Within ML-r²SCAN with HSE06's shift, amorphous Ga35As47Te18 (remark: a learned potential made the glass; this method failed a lab check) is found to have a predicted Tauc band gap of 0.9 eV.

amorphous 85SiO2–9HfO2–6WO3 (mol%) was studied in ML-r²SCAN with HSE06's shift (remark: a learned potential made the glass; this method failed a lab check), where its predicted Tauc band gap equals 5.3 eV.

Within ML-r²SCAN with HSE06's shift, amorphous 90SiO2–10HfO2 (mol%) (remark: a learned potential made the glass; this method failed a lab check) is found to have a predicted Tauc band gap of 6.7 eV.

Within ML-r²SCAN with HSE06's shift, amorphous As48Ta27Se25 (remark: a learned potential made the glass; this method failed a lab check) is found to have a predicted Tauc band gap of 1.7 eV.

amorphous Hf90Si6Mo4 oxynitride with 14% N was studied in ML-r²SCAN with HSE06's shift (remark: a learned potential made the glass; this method failed a lab check), where its predicted Tauc band gap equals 3.8 eV.

Within ML-r²SCAN with HSE06's shift, amorphous Bi22Hf19Se38Te21 (remark: a learned potential made the glass; this method failed a lab check) is found to have a predicted Tauc band gap of 1.4 eV.

amorphous Al66Sr34 oxynitride with 58% N was studied in ML-r²SCAN with HSE06's shift (remark: a learned potential made the glass; this method failed a lab check), where its predicted Tauc band gap equals 3.4 eV.

amorphous Ge22Ag7Se44Te27 was studied in ML-r²SCAN with HSE06's shift (remark: a learned potential made the glass; this method failed a lab check), where its predicted Tauc band gap equals 0.9 eV.

amorphous Sn6Te72Se22 was studied in ML-r²SCAN with HSE06's shift (remark: a learned potential made the glass; this method failed a lab check), where its predicted Tauc band gap equals 0.5 eV.

Within ML-r²SCAN with HSE06's shift, amorphous 36.3ZrO2–30.8HfO2–23.1TiO2–9.9Al2O3 (mol%) (remark: a learned potential made the glass; this method failed a lab check) is found to have a predicted Tauc band gap of 4.4 eV.

amorphous Sn12Te16S72 was studied in ML-r²SCAN with HSE06's shift (remark: a learned potential made the glass; this method failed a lab check), where its predicted Tauc band gap equals 1.3 eV.

Within ML-r²SCAN with HSE06's shift, amorphous 35.1In2O3–47.3HfO2–17.6WO3 (mol%) (remark: a learned potential made the glass; this method failed a lab check) is found to have a predicted Tauc band gap of 3.8 eV.